Compound & Symmetry & Theory & Spin polarisation at the Fermi level [%] \\
\hline
monoclinic Ni$_{3}$SiAg$_{2}$ & P2 & ML-DFT-r2SCAN & -8 \\